Formula  Symmetry  Case  Method  Isotropic part of the surface stress tensor (positive for tension) [N/m]
Sr2Sb2O7  Cmc21  (150) surface  ML-r2SCAN meta-GGA  0.25